Estimated by a model fitted to DFT

Within ML-predicted r2SCAN+rVV10, TiSi2(010) [Cmcm] deposited on HoRh(100) [Pm-3m] is found to have a W_sep of 4.5 J m-2.

R-3m LiRhO2(0001) on P-4m2 Si3Ge(210) [diamond structure (310)] was studied in ML-predicted r2SCAN+rVV10, where its W_sep equals 1.2 J m-2.